{"compound": "trigonal RbNiRuO6", "space_group": "P312", "method": "ML-r2SCAN+U", "estimated bandgap [eV]": 0.5}
{"compound": "Re(0001)/ilmenite-structured ZnTiO3(0001) interface", "method": "ML-r2SCAN+rVV10", "remark": "this method failed a lab check", "ideal work of separation [J/m2]": 1.3}
{"compound": "monoclinic CaFe2GeSi", "space_group": "P2/c", "method": "ML-r2SCAN meta-GGA", "E_f [eV/atom]": -0.3}
{"compound": "Bi2CoSe2S2", "space_group": "R-3m", "system": "(0001) surface", "method": "ML-r2SCAN+D4", "ionization energy [eV]": 5.8}
{"compound": "trigonal BaEu2I6", "space_group": "P-31m", "method": "ML-HSE06 hybrid DFT", "estimated bandgap [eV]": 3.4}
{"compound": "non-crystalline boron aluminum silicon oxynitride (Al/(B+Al+Si) = 0.27, Si/(B+Al+Si) = 0.14, N/(N+O) = 0.05)", "method": "ML-r2SCAN with HSE06's shift", "remark": "a learned potential made the glass; this method failed a lab check", "estimated Tauc band gap [eV]": 6.6}
{"compound": "Y2Ni7Zn3", "space_group": "P2/m", "method": "ML-r2SCAN meta-GGA", "E_f [eV/atom]": -0.4}
{"compound": "cubic AuZn(110)/rocksaline MgMoN2(0001) interface, lattice match 3", "method": "ML-r2SCAN+rVV10 with HSE06 band edges", "remark": "this method failed a lab check", "Ec − EF at the interface [eV]": 1.5}
{"compound": "tetragonal YInN2", "space_group": "I-42d", "system": "Sn_In", "method": "ML-DD-RSH-CAM", "remark": "further charges may be stable", "(+1/0) level relative to the valence band maximum [eV]": 2.4}
{"compound": "rhombohedral Ac3Th3TaO13", "space_group": "R3", "method": "ML-r2SCAN, quasi-harmonic to first order", "r2SCAN-calculated average linear thermal expansivity at T = 300 K [10⁻⁶/K]": 8}
{"compound": "(11-1)-oriented triclinic NaIn surface", "space_group": "P-1", "method": "ML-r2SCAN meta-GGA", "adsorption energy E_ads of H at the r2SCAN level [eV]": 0.0}
{"compound": "monoclinic calcium pyrovanadate (Ca2V2O7)", "space_group": "P21/c", "system": "(11-3)-oriented surface, from the bulk band edges", "method": "ML-HSE06 hybrid DFT", "ionization energy [eV]": 8.5}
{"compound": "(321)-oriented cubic Ca4PtGa12 surface", "space_group": "Im-3", "method": "ML-r2SCAN meta-GGA", "surface energy [J/m2]": 0.9}
{"compound": "DyCd2Al2", "space_group": "I4/mmm", "system": "(103) surface", "method": "ML-r2SCAN meta-GGA", "work function [eV]": 4.1}
{"compound": "orthorhombic GeTa2F11", "space_group": "Ibam", "method": "ML-r2SCAN meta-GGA", "plasma frequency [eV]": 0.7}
{"compound": "non-crystalline Ge0.18Sb0.29Se0.53", "method": "ML-r2SCAN meta-GGA", "remark": "a learned potential made the glass", "static relative permittivity εr": 22}